Approximate values: calculated results with some random noise added.

The approximate DFT (r2SCAN) functional places the maximum saddle-point energy of jumps in which the solute moves for In-vacancy-assisted migration of In-site Hf in bixbyite indium sesquioxide (No. 206, doubly negative) at 2.55 eV.
The approximate HSE06 + spin-orbit coupling number for the conduction band discontinuity ΔE$_c$ (positive if higher in Zn$_{0.1875}$Cd$_{0.8125}$Se) of the InP–Zn$_x$Cd$_{1-x}$Se (x = 0.1875) heterointerface (substrate: InP(110)) (remark: this method failed a lab check: barrier for electrons) is 0.04 eV.
Result for a substitutional Sn impurity (Ge or Si site) at the Si$_{0.5}$Ge$_{0.5}$-on-Si(110) interface (incorporated dose: 1.19x10^14 at/cm2) (remark: the alloy is an ordered stand-in), approximate hybrid DFT (HSE06) level, interface segregation energy E$_{seg}$ with respect to bulk Si: -0.01 eV.
For the binding energy (neutral pair from neutral constituents, positive means attraction) for Al on Zn's site next to F on O's site in InGaZnO4 (P2/m, an ordered alloy), the approximate hybrid DFT (HSE06) value is about -0.50 eV.
For In0.3125Ga0.6875As0.3125Sb0.6875/Al0.1875Ga0.8125As0.0625Sb0.9375 on AlSb(001), the valence band discontinuity ΔE$_v$ (positive if higher in In$_{0.3125}$Ga$_{0.6875}$As$_{0.3125}$Sb$_{0.6875}$) at the approximate HSE06 + spin-orbit coupling level of theory is 0.3 eV.
We consider N migration by the vacancy mechanism in WS2 (P63/mmc, bulk 2H, on S's site, paired with a vacancy of S, charge +1), for which the approximate hybrid DFT (HSE06) barrier to migration along the (0 0 1) plane is 3.69 eV.
Entry for Nb-vacancy-assisted migration of Nb-site Zn in niobium metal (Nb): approximate DFT (r2SCAN) solute–vacancy binding energy E$_b$ (E$_b$ > 0 for attraction) = 0.37 eV.
